a-ZrO$_{2}$ with a crystalline MoW overlayer was studied in ML-r2SCAN (remark: a learned potential made the glass; this method failed a lab check), where its effective work function equals 3.98 eV. Au3Ru2 in P4132 was studied in ML-r2SCAN, where its resistivity at 300 K equals 45.2 μΩ cm. YRh/4H-SiC(0001) was studied in ML-r2SCAN, where its interface energy equals 1.28 J/m². NaCoC$_{4}$O$_{4}$ in C2/c was studied in ML-r2SCAN, where its energy of formation equals -0.85 eV per atom.